Approximate values from a learned model for possibly hypothetical materials (not simulated directly)

At the ML-DFT-r2SCAN level, Ti6GaFeCo3Se [R-3m, No. 166] shows an absorption cross section per particle volume (C_abs/V) for a small sphere immersed in water, 400 to 700 nm of 9.3 μm²/μm³.
According to ML-DFT-r2SCAN, CoIn3 [I4/mmm, No. 139] has an absorption cross section per particle volume (C_abs/V) for a small sphere immersed in water, 400 to 700 nm of 8.86 μm²/μm³.
At the ML-DFT-r2SCAN level, Tb3Cu4Sn2Ge2 [Immm, No. 71] shows an absorption cross section per particle volume (C_abs/V) for a small sphere immersed in water, 400 to 700 nm of 11.3 μm²/μm³.
At the ML-DFT-r2SCAN level, SnVF2 [P-6m2] shows an absorption cross section per particle volume (C_abs/V) for a small sphere immersed in water, 400 to 700 nm of 27.5 μm²/μm³.
At the ML-DFT-r2SCAN level, Hf4Rh12Si [Im-3m, No. 229] shows an absorption cross section per particle volume (C_abs/V) for a small sphere immersed in water, 400 to 700 nm of 8.57 μm²/μm³.
At the ML-DFT-r2SCAN level, PuTa15Al6W12 [P4/mmm, No. 123] shows an absorption cross section per particle volume (C_abs/V) for a small sphere immersed in water, 400 to 700 nm of 11.8 μm²/μm³.
At the ML-DFT-r2SCAN level, La8NiRh5 [I-4, No. 82] shows an absorption cross section per particle volume (C_abs/V) for a small sphere immersed in water, 400 to 700 nm of 12.9 μm²/μm³.
According to ML-DFT-r2SCAN, ordered MgGe0.5Si0.5 [Pmmn, No. 59] has an absorption cross section per particle volume (C_abs/V) for a small sphere immersed in water, 400 to 700 nm of 8.04 μm²/μm³.
According to ML-DFT-r2SCAN, YAu2In3 [R-3m, No. 166] has an absorption cross section per particle volume (C_abs/V) for a small sphere immersed in water, 400 to 700 nm of 13.1 μm²/μm³.
At the ML-DFT-r2SCAN level, ScMg2Bi [P4/mmm] shows an absorption cross section per particle volume (C_abs/V) for a small sphere immersed in water, 400 to 700 nm of 15.2 μm²/μm³.
According to ML-DFT-r2SCAN, Sr5In4Au4 [I4/m, No. 87] has an absorption cross section per particle volume (C_abs/V) for a small sphere immersed in water, 400 to 700 nm of 24.8 μm²/μm³.
According to ML-DFT-r2SCAN, ScZn2Zr2 [I4/mmm, No. 139] has an absorption cross section per particle volume (C_abs/V) for a small sphere immersed in water, 400 to 700 nm of 15.9 μm²/μm³.
According to ML-DFT-r2SCAN, Ti4MoNi [P4/mmm, No. 123] has an absorption cross section per particle volume (C_abs/V) for a small sphere immersed in water, 400 to 700 nm of 13.4 μm²/μm³.
At the ML-DFT-r2SCAN level, YScRhPd [F-43m, No. 216] shows an absorption cross section per particle volume (C_abs/V) for a small sphere immersed in water, 400 to 700 nm of 26.4 μm²/μm³.
At the ML-DFT-r2SCAN level, Nb3GaAl8 [Immm] shows an absorption cross section per particle volume (C_abs/V) for a small sphere immersed in water, 400 to 700 nm of 8.52 μm²/μm³.
At the ML-DFT-r2SCAN level, Mg3HfCu8 [P3m1] shows an absorption cross section per particle volume (C_abs/V) for a small sphere immersed in water, 400 to 700 nm of 18.5 μm²/μm³.
At the ML-DFT-r2SCAN level, Sc2GeTe [R3m] shows an absorption cross section per particle volume (C_abs/V) for a small sphere immersed in water, 400 to 700 nm of 13.7 μm²/μm³.
At the ML-DFT-r2SCAN level, Ca2Pt4AlSi3 [P-4m2, No. 115] shows an absorption cross section per particle volume (C_abs/V) for a small sphere immersed in water, 400 to 700 nm of 29.1 μm²/μm³.
According to ML-DFT-r2SCAN, Sc3Ni6Al2 [Im-3m, No. 229] has an absorption cross section per particle volume (C_abs/V) for a small sphere immersed in water, 400 to 700 nm of 17.4 μm²/μm³.
At the ML-DFT-r2SCAN level, Cr2FeZnC [P4/mmm, No. 123] shows an absorption cross section per particle volume (C_abs/V) for a small sphere immersed in water, 400 to 700 nm of 14.2 μm²/μm³.
According to ML-DFT-r2SCAN, InFe3Co4 [Pmmm] has an absorption cross section per particle volume (C_abs/V) for a small sphere immersed in water, 400 to 700 nm of 13.3 μm²/μm³.
At the ML-r²SCAN+rVV10 level, Sr14Ca11In7Bi17Sb7 [Pmmm, No. 47] shows an absorption cross section per particle volume (C_abs/V) for a small sphere immersed in water, 400 to 700 nm of 10.4 μm²/μm³.
At the ML-DFT-r2SCAN level, CuAuGa [P-62m] shows an absorption cross section per particle volume (C_abs/V) for a small sphere immersed in water, 400 to 700 nm of 14.7 μm²/μm³.
According to ML-DFT-r2SCAN, La5Pb3 [P63/mcm, No. 193] has an absorption cross section per particle volume (C_abs/V) for a small sphere immersed in water, 400 to 700 nm of 16.9 μm²/μm³.
At the ML-DFT-r2SCAN level, Pt3B [Pnma, No. 62] shows an absorption cross section per particle volume (C_abs/V) for a small sphere immersed in water, 400 to 700 nm of 17.8 μm²/μm³.
According to ML-DFT-r2SCAN, Na2In8MoW3 [C2/m, No. 12] has an absorption cross section per particle volume (C_abs/V) for a small sphere immersed in water, 400 to 700 nm of 10.9 μm²/μm³.
According to ML-DFT-r2SCAN, LaYCo2C2 [P-4m2] has an absorption cross section per particle volume (C_abs/V) for a small sphere immersed in water, 400 to 700 nm of 19.2 μm²/μm³.
According to ML-r²SCAN+rVV10, BiRh3Te2 [Cmcm, No. 63] has an absorption cross section per particle volume (C_abs/V) for a small sphere immersed in water, 400 to 700 nm of 19.1 μm²/μm³.
According to ML-r²SCAN+rVV10, IrSe [P21/m] has an absorption cross section per particle volume (C_abs/V) for a small sphere immersed in water, 400 to 700 nm of 11.8 μm²/μm³.
According to ML-DFT-r2SCAN, Sc4Co3Sn [P4/mmm] has an absorption cross section per particle volume (C_abs/V) for a small sphere immersed in water, 400 to 700 nm of 11.7 μm²/μm³.
At the ML-DFT-r2SCAN level, BaTb3F3 [Cmcm] shows an absorption cross section per particle volume (C_abs/V) for a small sphere immersed in water, 400 to 700 nm of 31.2 μm²/μm³.
According to ML-DFT-r2SCAN, LiLaSn [P63mc, No. 186] has an absorption cross section per particle volume (C_abs/V) for a small sphere immersed in water, 400 to 700 nm of 17.5 μm²/μm³.